Rough figures, taken from calculations and perturbed at random.

Turning to interstitial Na at the Ge/Si(001) interface (1.69×10¹⁴ per cm²), the approximate DFT-HSE06 impurity energy at the interface relative to the Ge interior amounts to -0.06 eV.
Entry for substitutional Sb on the As or P site at the In₀.₅Ga₀.₅P/GaAs(001) heterointerface (0.78×10¹⁴ per cm²): approximate DFT-r2SCAN segregation energy from bulk GaAs = about 0.02 eV.
Density functional theory with approximate DFT-r2SCAN puts the impurity energy at the interface relative to the Ge interior for Al replacing Ge or Si at the interface between Ge and the Si(111) substrate (1.95×10¹⁴ per cm²) at 0.06 eV.
For reference, the approximate DFT-HSE06 segregation energy from bulk Al₀.₂₅Ga₀.₇₅N for substitutional Ge on the Al or Ga site at the Al₀.₂₅Ga₀.₇₅N/GaN(0001) heterointerface (2.85×10¹⁴ per cm²) is 0.05 eV.
The table lists the approximate DFT-HSE06 segregation energy from bulk GaAs for substitutional C on the As or P site at the In₀.₅Ga₀.₅P/GaAs(001) heterointerface (1.56×10¹⁴ per cm²) as 0.0 eV.
The segregation energy from bulk Si₀.₅Ge₀.₅ obtained with approximate DFT-r2SCAN for substitutional Al on Ge or Si sites at the Si₀.₅Ge₀.₅/Si(110) interface (0.6×10¹⁴ per cm²) (remark: the alloy is an ordered stand-in) is 0.05 eV.
For the segregation energy from bulk In₀.₂₅Ga₀.₇₅N for In₀.₂₅Ga₀.₇₅N on (0001) GaN with Bi substitution for N at the interface (2.85×10¹⁴ per cm²), the approximate DFT-r2SCAN value is about -0.1 eV.
The predicted impurity energy at the interface relative to the Ge interior for Si substituting for Ge at the interface between GaAs and the Ge(001) substrate (0.78×10¹⁴ per cm²), using approximate DFT-r2SCAN, is -0.1 eV.
Within the approximate DFT-r2SCAN approximation, the segregation energy from bulk In₀.₅Ga₀.₅P for substitutional Al on the Ga or In site at the In₀.₅Ga₀.₅P/GaAs(001) heterointerface (1.56×10¹⁴ per cm²) takes the value 0.1 eV.
The value we adopt for the approximate DFT-r2SCAN impurity energy at the interface relative to the Si interior of B_Ge or B_Si at the interface between Si and the Si₀.₇₅Ge₀.₂₅(001) substrate (1.66×10¹⁴ per cm²) (remark: the alloy is an ordered stand-in) is -0.17 eV.
Within the approximate DFT-r2SCAN approximation, the segregation energy from bulk GaAs for substitutional Si on the Ga or In site at the In₀.₂₅Ga₀.₇₅As/GaAs(001) heterointerface (0.78×10¹⁴ per cm²) takes the value about -0.02 eV.
Going by approximate DFT-HSE06, the impurity energy at the interface relative to the Ge interior for Pb replacing Ge or Si at the interface between Ge and the Si(111) substrate (1.95×10¹⁴ per cm²) should be -0.14 eV.
The approximate DFT-r2SCAN prediction for the segregation energy from bulk Si₀.₅Ge₀.₅ of In in place of Ge or Si at the interface of Si0.5Ge0.5 on Ge(001) (0.78×10¹⁴ per cm²) (remark: the alloy is an ordered stand-in) is about -0.18 eV.
For Mg in place of Al, Ga or In at the interface of In0.5Al0.5P on In0.5Ga0.5P(001) (1.55×10¹⁴ per cm²), approximate DFT-HSE06 gives the segregation energy from bulk In₀.₅Ga₀.₅P as 0.1 eV.
In the approximate DFT-r2SCAN description of S in place of As or P at the interface of In0.5Al0.5As on InP(001) (0.72×10¹⁴ per cm²), the segregation energy from bulk In₀.₅Al₀.₅As is about -0.12 eV.
For reference, the approximate DFT-r2SCAN segregation energy from bulk In₀.₂₅Ga₀.₇₅As for Si in place of Ga or In at the interface of In0.25Ga0.75As on GaAs(001) (0.78×10¹⁴ per cm²) is 0.07 eV.
